Compound & Symmetry & Functional & Product of resistivity and electron mean free path along the most favourable axis [×10⁻¹⁶ Ω m²] \\
\hline
Y3HfNb2Si3 & P-1 & ML-r²SCAN & 22.9 \\
Cu8InGa2 & C2/m & ML-r²SCAN & 8.9 \\
ordered Cu₃Sn₀.₅Ge₀.₅ & No. 160 & ML-r²SCAN & 9.0 \\
YEu₅ & No. 156 & ML-r²SCAN & 54.4 \\
Co₃RuB₅ & No. 141 & ML-r²SCAN & 13.2 \\
La₁₃Nb₃Ga₂Pd₆Rh₃ & No. 123 & ML-r²SCAN & 19.1 \\
Ga₃Ni₅Hg₆Pt₁₀ & No. 123 & ML-r²SCAN & 12.3 \\
YMgSn & No. 139 & ML-r²SCAN & 24.1 \\